Predictions of a model fitted to DFT for materials that may not exist (not calculations)

compound  method  remark  formation energy E_f [eV atom⁻¹]
amorphous Sr58Se42 oxynitride with 33% N  ML-DFT (r2SCAN)  a learned potential made the glass  -1.95
melt-quenched amorphous Ge16As11Se35Te38  ML-r2SCAN+D3  a learned potential made the glass  -0.01
melt-quenched amorphous Si0.9Sc0.1O1.347N0.402  ML-DFT (r2SCAN)  a learned potential made the glass  -2.47
melt-quenched amorphous Ge29Se71  ML-r2SCAN+D3  a learned potential made the glass  -0.15
melt-quenched amorphous Al0.45Si0.29Sr0.26O1.383N0.088  ML-DFT (r2SCAN)  a learned potential made the glass  -3.02
melt-quenched amorphous Si0.4Mg0.37Al0.17Ti0.06O0.773N0.515  ML-DFT (r2SCAN)  a learned potential made the glass  -2.19
melt-quenched amorphous Sb53S40Se7  ML-r2SCAN+D3  a learned potential made the glass  -0.12
amorphous Ge13Al14S73  ML-r2SCAN+D3  a learned potential made the glass  -0.41
melt-quenched amorphous Si0.77Sc0.14Li0.09O0.993N0.535  ML-DFT (r2SCAN)  a learned potential made the glass  -2.28
melt-quenched amorphous 82SiO2-18TiO2 (mol%)  ML-DFT (r2SCAN)  a learned potential made the glass  -2.94
amorphous Ga63Sc31Ta6 oxynitride with 27% N  ML-DFT (r2SCAN)  a learned potential made the glass  -2.19
melt-quenched amorphous Al0.71Si0.29O1.366N0.186  ML-DFT (r2SCAN)  a learned potential made the glass  -2.80
melt-quenched amorphous 70.6TiO2-17.6Y2O3-11.8SiO2 (mol%)  ML-DFT (r2SCAN)  a learned potential made the glass  -3.14
melt-quenched amorphous 54TiO2-46SiO2 (mol%)  ML-DFT (r2SCAN)  a learned potential made the glass  -2.94
melt-quenched amorphous 81MgO-15SiO2-4TiO2 (mol%)  ML-DFT (r2SCAN)  a learned potential made the glass  -2.87
amorphous Si54La41Ti5 oxide  ML-DFT (r2SCAN)  a learned potential made the glass  -3.30
melt-quenched amorphous Ga27Se73  ML-r2SCAN+D3  a learned potential made the glass  -0.33
melt-quenched amorphous Si10Sb9As6Te75  ML-r2SCAN+D3  a learned potential made the glass  0.06
melt-quenched amorphous As41Ga11Se29Te19  ML-r2SCAN+D3  a learned potential made the glass  -0.08
melt-quenched amorphous Sb30Si11Se59  ML-r2SCAN+D3  a learned potential made the glass  -0.25
melt-quenched amorphous Si0.73Sr0.2Ta0.07O1.055N0.52  ML-DFT (r2SCAN)  a learned potential made the glass  -2.33
melt-quenched amorphous Ge23Si28Se34Te15  ML-r2SCAN+D3  a learned potential made the glass  -0.10
melt-quenched amorphous Ge13Si26S26Se35  ML-r2SCAN+D3  a learned potential made the glass  -0.38
melt-quenched amorphous Si0.66Sr0.34O0.9N0.506  ML-DFT (r2SCAN)  a learned potential made the glass  -2.37